Surrogate-model predictions

{"formula": "quartz (silica)", "sg": "P3_221", "case": "substitutional Lu impurity at the Si site next to Na in an interstitial position", "xc": "ML-HSE06", "remark": "shallow levels aren't counted", "(1+/0) charge transition level above the VBM [eV]": 1.13}